Formula  Space group  Theory  G-modulus [GPa]
Y7BeIr16O48  P31m  ML-r²SCAN  57
Cu$_{2}$MgSiSe$_{2}$S$_{2}$  C2  ML-r²SCAN  29
Ti$_{6}$In$_{2}$S  P$\bar{6}$2m  ML-r²SCAN  54
La$_{12}$Ni$_{6}$Sn  Im$\bar{3}$  ML-GGA-PBEsol  14